Properties predicted by machine learning for materials that may not exist (not calculations).

crystal	symmetry	theory	product of bulk resistivity and mean free path (ρ_0λ) along the optimal axis [×10⁻¹⁶ Ω m²]
Ga1 Mg1 O2 V4	P-6m2	ML-r2SCAN	20.1